Properties predicted by machine learning for real and hypothetical materials

When FeMgCaO₃ [I4/mmm] is calculated with ML-DFT-HSE06, the maximum on-site magnetic moment is 3.40 Bohr magnetons.

We ran ML-DFT-r2SCAN on YInAlSi2 [I-4m2] and found that its stiffness matrix element C66 is 37.0 GPa.